Estimates, from a fitted model

Columns: ML-estimated band gap [eV]; ML-estimated thermal conductivity [W/(m K)]; ML-estimated heat of formation [eV per atom]; ML-estimated highest phonon frequency [meV]
NaSe2Sm (No. 166) 2.87 2.43 -1.9 22.2
Ga3K3S20Si7 3.72 1.34 -1.0 74.5
Al2Ag1.96Cu0.04Te3Se 2.21 0.71 -0.50 42.4
AgClNd2S3 2.46 0.91 -1.9 39.0
Br6NaTa 2.46 0.65 -1.2 31.0
Na0.95Au1.86Se0.8S1.2 1.34 1.41 -0.44 40.8
LaCeI4 1.68 1.17 -1.6 19.4
V0.2Ge0.8O2 2.88 6.0 -2.0 119